Machine-learning estimates, not calculations

Q: What does ML-r2SCAN+rVV10 give for orthorhombic calcium stannate (010) on tetragonal AgLaOS(001)?
A: The interfacial work of separation is 1.59 J/m2.

Q: What does ML-r2SCAN+rVV10 give for tetragonal tantalum dioxide (100) on cubic YMg(110)?
A: The interfacial work of separation is 1.76 J/m2.

Q: What does ML-r2SCAN+rVV10 give for hexagonal NdGa$_2$(0001) on hexagonal AuSn(10$\bar{1}$0)?
A: The interfacial work of separation is 2.22 J/m2.

Q: What does ML-r2SCAN+rVV10 give for B1 thorium monoselenide (100) on hexagonal SrP(10$\bar{1}$0) (remark: this method failed a lab check: work of separation)?
A: The interfacial work of separation is 0.97 J/m2.

Task: estimate the ML-r2SCAN+rVV10 result for Pm-3m MgAu(111) on P63/mmc CaIn2P2(0001) (remark: this method failed a lab check: work of separation).
Answer: interfacial work of separation 1.82 J/m2

Q: What does ML-r2SCAN+rVV10 give for face-centered cubic rhodium(100) on A15 Nb$_3$Au(100)?
A: The interfacial work of separation is 5.51 J/m2.

Task: estimate the ML-r2SCAN+rVV10 result for C11b TaNi$_2$(001) on tetragonal Sr$_4$P$_2$O(001) (remark: this method failed a lab check: work of separation).
Answer: interfacial work of separation 1.74 J/m2

Task: estimate the ML-r2SCAN+rVV10 result for hexagonal titanium monoselenide (10$\bar{1}$0) on orthorhombic calcium bromide (100) (remark: this method failed a lab check: work of separation).
Answer: interfacial work of separation 0.31 J/m2